Machine-learning estimates, not calculations

crystal & method & remark & result \\
\hline
cubic ZrO₂(110)/SiO₂(110) [I4̄2d] interface & estimated r2SCAN+rVV10 & - & ideal work of separation (W_sep) 2.4 J/m² \\
IrGe₄(0001)/TaB₂(101̄2) interface & estimated r2SCAN+rVV10 & - & ideal work of separation (W_sep) 3.2 J/m² \\
Zn(0001) bonded to B-ended VB₂(0001) & estimated r2SCAN+rVV10 & this method has passed no lab check, and failed one on pairs that react & separation work 1.8 J/m² \\
Ti₃AlN(100)/V₃B₂(100) interface & estimated r2SCAN+rVV10 & - & ideal work of separation (W_sep) 4.5 J/m² \\
TiRe(110)/CaMg₂As₂(0001) interface & estimated r2SCAN+rVV10 & this method failed a lab check: work of separation & ideal work of separation (W_sep) 1.8 J/m² \\
ScB₁₂(110)/Ni₂Ge(001) interface & estimated r2SCAN+rVV10 & - & ideal work of separation (W_sep) 4.4 J/m² \\
Ar(111)/LiC(101) interface & estimated r2SCAN+rVV10 & - & ideal work of separation (W_sep) 0.1 J/m² \\
YPt₃(110)/PtSe₂(0001) interface & estimated r2SCAN+rVV10 & - & ideal work of separation (W_sep) 1.8 J/m² \\
Bi(011̄2)/TiAl(001) interface & estimated r2SCAN+rVV10 & - & ideal work of separation (W_sep) 3 J/m² \\
NbPd₃(001)/AlInN₂(100) [wurtzite (11-20)] interface & estimated r2SCAN+rVV10 & this method failed a lab check: work of separation & ideal work of separation (W_sep) 4.2 J/m² \\
TiRe(100)/Ti₆O(0001) interface & estimated r2SCAN+rVV10 & - & ideal work of separation (W_sep) 5.9 J/m² \\
YPd₃(110)/V₃B₂(201) interface & estimated r2SCAN+rVV10 & - & ideal work of separation (W_sep) 4 J/m² \\
CuTe(001)/RbLuSe₂(101̄4) interface & estimated r2SCAN+rVV10 & this method failed a lab check: work of separation & ideal work of separation (W_sep) 0.4 J/m² \\
BaS(100)/K₂PtCl₆(100) interface & estimated r2SCAN+rVV10 & - & ideal work of separation (W_sep) 0.3 J/m² \\
Bi₂O₂Se(103)/Bi₂Te₃(0001) interface & estimated r2SCAN+rVV10 & - & ideal work of separation (W_sep) 0.4 J/m² \\
Pm-3m RuAl(110) on Fd-3m Bi2Ru2O7(110) & estimated r2SCAN+rVV10 & - & ideal work of separation (W_sep) 2.8 J/m² \\
P63mc MoN(10-10) on Fm-3m KI(100) & estimated r2SCAN+rVV10 & this method failed a lab check: work of separation & ideal work of separation (W_sep) 0.5 J/m² \\
I4/mcm Mo2B(101) on R-3m PdCoO2(01-12) & estimated r2SCAN+rVV10 & - & ideal work of separation (W_sep) 3.2 J/m² \\
P-6m2 ZrTe(11-20) on P63/mmc MoSe2(0001) & estimated r2SCAN+rVV10 & this method failed a lab check: work of separation & ideal work of separation (W_sep) 0.4 J/m² \\
TaIr₃(111)/Si(110) interface & estimated r2SCAN+rVV10 & this method failed a lab check: work of separation & ideal work of separation (W_sep) 4.1 J/m² \\
Fm-3m Ir(100) on Im-3m Ir3Ge7(100) & estimated r2SCAN+rVV10 & - & ideal work of separation (W_sep) 4.2 J/m² \\
SrBi₂O₄(100)/Cu₂CdGeTe₄(110) interface & estimated r2SCAN+rVV10 & - & ideal work of separation (W_sep) 0.4 J/m² \\
Sb₂Te₃(0001)/cubic CdS(111)A interface & estimated r2SCAN+rVV10 & - & ideal work of separation (W_sep) 0.3 J/m² \\
WC(101̄1)/Ni₃Sn₄(100) interface & estimated r2SCAN+rVV10 & - & ideal work of separation (W_sep) 3.6 J/m² \\
Te(101̄0)/Ag₂SiO₃(011) interface & estimated r2SCAN+rVV10 & - & ideal work of separation (W_sep) 0.9 J/m² \\
C2 Ni5Ge3(100) on Pm-3m Cu3Au(110) & estimated r2SCAN+rVV10 & - & ideal work of separation (W_sep) 3.1 J/m² \\
Sb₂S₃(101)/NaYS₂(101̄4) interface & estimated r2SCAN+rVV10 & - & ideal work of separation (W_sep) 0.5 J/m² \\
Pm-3m BaSnO3(100) on Pnma SrZrO3(101) & estimated r2SCAN+rVV10 & - & ideal work of separation (W_sep) 3.1 J/m² \\
As(0001)/NbRh₃(100) interface & estimated r2SCAN+rVV10 & - & ideal work of separation (W_sep) 2.6 J/m² \\
ScB₁₂(110)/ZnPtF₆(011̄2) interface & estimated r2SCAN+rVV10 & this method failed a lab check: work of separation & ideal work of separation (W_sep) 1.9 J/m² \\
LaPt₂(110)/Y₂O₃(110) interface & estimated r2SCAN+rVV10 & this method failed a lab check: work of separation & ideal work of separation (W_sep) 1.7 J/m² \\
LaOF(001)/PbSe(100) interface & estimated r2SCAN+rVV10 & - & ideal work of separation (W_sep) 0.6 J/m² \\